# Surrogate-model predictions for materials that may not exist

When Sc₂TaAg₃S₇ in P1̄ (at 300 K) is calculated with ML-r2SCAN+rVV10, the phonon thermal conductivity of the isotopically pure crystal is 0.7 W/mK.

We ran ML-r2SCAN+rVV10 on CsSc₅Te₈ in C2/m (at 300 K) and found that its phonon thermal conductivity of the isotopically pure crystal is 1.2 W/mK.

We ran ML-r2SCAN+rVV10 on CsK₂InN₂ in Ibam (temperature: 300) and found that its mean κ_lat at 300 K with no phonon–isotope scattering (r2SCAN phonon BTE) is 1.8 W/mK.

We ran ML-r2SCAN meta-GGA on tristrontium tungstate in P1̄ (at 300 K) and found that its phonon thermal conductivity of the isotopically pure crystal is 2.3 W/mK.

When ZrSi₂O₆ in C2/c is calculated with ML-r2SCAN meta-GGA, the mean κ_lat at 300 K with no phonon–isotope scattering (r2SCAN phonon BTE) is 9 W/mK.

We ran ML-r2SCAN+U on BaDy₂MnS₅ in Pnma (at 300 K) and found that its phonon thermal conductivity of the isotopically pure crystal is 1.7 W/mK.

We ran ML-r2SCAN+U on CoPtGa2O6 in P-31m (at 300 K) and found that its phonon thermal conductivity of the isotopically pure crystal is 15 W/mK.

When holmium oxide in R3̄c (temperature: 300) is calculated with ML-r2SCAN meta-GGA, the mean κ_lat at 300 K with no phonon–isotope scattering (r2SCAN phonon BTE) is 14 W/mK.

When kotoite (magnesium orthoborate) (at 300 K) is calculated with ML-r2SCAN meta-GGA, the phonon thermal conductivity of the isotopically pure crystal is 13 W/mK.

When MgCd₂Se₃ in Aem2 is calculated with ML-r2SCAN+rVV10, the mean κ_lat at 300 K with no phonon–isotope scattering (r2SCAN phonon BTE) is 4 W/mK.

When La₃ScAl₄Rh₈O₂₄ in P2₁/c (temperature: 300) is calculated with ML-r2SCAN meta-GGA, the mean κ_lat at 300 K with no phonon–isotope scattering (r2SCAN phonon BTE) is 7 W/mK.

When RbBa₂NbMo₂O₁₁ in R3m (at 300 K) is calculated with ML-r2SCAN meta-GGA, the phonon thermal conductivity of the isotopically pure crystal is 1.1 W/mK.

We ran ML-r2SCAN meta-GGA on Mn₂Sn₃O₈ in I2₁3 and found that its mean κ_lat at 300 K with no phonon–isotope scattering (r2SCAN phonon BTE) is 7 W/mK.

We ran ML-r2SCAN meta-GGA on GdHf₂In₃O₉ in Cm (at 300 K) and found that its phonon thermal conductivity of the isotopically pure crystal is 3.0 W/mK.

When Ba₃Al₂P₄ in C2/c (at 300 K) is calculated with ML-r2SCAN+rVV10, the phonon thermal conductivity of the isotopically pure crystal is 1.9 W/mK.

When CaH₁₄C₁₂N₄O₄ in P1̄ (temperature: 300) is calculated with ML-r2SCAN+rVV10, the mean κ_lat at 300 K with no phonon–isotope scattering (r2SCAN phonon BTE) is 1.5 W/mK.